| Crystal | Space group | Method | Estimated E_gap [eV] |
|---|---|---|---|
| CuScSrTe3 | Cmcm | ML-HSE | 0.89 |